Estimates, from a fitted model

compound | ML-estimated volume per atom V₀ [Å³]
SrLa2ZnS5 [I4/mcm]: 23
Sm2CuTe2Se2O14: 14.3
Na2CClF5: 15.6
BaEu2CuO5: 14.1
KFeH4S2ClO6: 12.9
Mg2Na2Be3F12: 11.3
ErSi1.7Ge0.3Ni10: 12.0
RbInIr3O8: 13.0
SmCl3O12: 13.5
Fe2VBrO4 [C2/c]: 14.5
P0.95SbAs0.05I8O: 40
YCuTeO: 18.4
LiP3H5Se2 [P21/c]: 16.6
DyOsSi2: 17.1
Co4Ge8Y: 15.2
SmSn2Pt2: 21
As3Br2F16: 16.7
KCu6Si: 16.0
SrCa2H0.06F5.94: 14.3
Ta2GaBH5NO9: 10.1
CsRb2VF6: 19.1
GaTe2Au: 29
HoSnCu2: 18.0
Ca3Pr2Ge3O12 [Ia-3d]: 13.7
Ca2NbN3: 15.2
ErIn2Pd: 21
HoZnGe2 [Immm]: 19.1
LiFeAsHS5: 19.6
Dy4Al2Sb4Pb: 26
B2Pd15: 13.8
CeMgCu4: 16.4
ZnH8WO8: 9.8